Estimates for ideal, clean interfaces

| formula | functional | remark | work of interfacial separation [J m-2] |
|---|---|---|---|
| film of V(110) on Rb₂HgO₂(001) | ML-r2SCAN+rVV10 | this method failed a lab check: work of separation | 0.3 |
| P63mc ZnO(10-10) on I-42d MgGeAs2(100) | ML-r2SCAN+rVV10 | - | 1.3 |
| I4/mmm WSi2(110) on P-3m1 Ni2In3(10-10) | ML-r2SCAN+rVV10 | - | 2.8 |
| film of Th(111) on ThCu₂P₂(0001) | ML-r2SCAN+rVV10 | this method failed a lab check: work of separation | 2.4 |